| compound | symmetry | method | ωp,min [eV] |
|---|---|---|---|
| Ag4Zn38MgDy2Ca2 | R3m, no. 160 | ML-DFT-r2SCAN | 3.93 |